ML estimates for possibly hypothetical materials (not simulated directly):

| Compound | Symmetry | Case | Theory | Remark | Result |
|---|---|---|---|---|---|
| (107) HfGeSe surface | I4/mmm | - | ML-r2SCAN+rVV10 | - | work function 4.65 eV |
| (111) Cs2Nb17In6Cl49 surface | P4/mmm | - | ML-r²SCAN | - | ionization potential 4.84 eV |
| CdZnTe2 (100) [zincblende (110)]/MgS (100) heterostructure | - | - | ML-r2SCAN+rVV10 with HSE06 band edges | - | valence offset (film less substrate) 0.82 eV |
| Ba4Hf3TiO12 | P4/mmm | (221) surface, from the bulk band edges | ML-r2SCAN+U | - | ionization potential 5.40 eV |
| NiPdF4 | P3m1 | - | ML-r2SCAN+U | - | hole mass 5.5 m_e |
| (110) TaNbMo2 surface | Fm-3m | - | ML-r²SCAN | - | surface energy 2.82 J/m² |
| V6Fe4Ru2CN | Pmmn | - | ML-GGA-PBEsol | - | resistivity at 300 K 81 μΩ cm |
| amorphous germanium-silicon-tellurium (28 at.% Ge, 10 at.% Si and 62 at.% Te) | - | - | ML-r2SCAN+D3 | a learned potential made the glass | formation energy 0.05 eV/atom |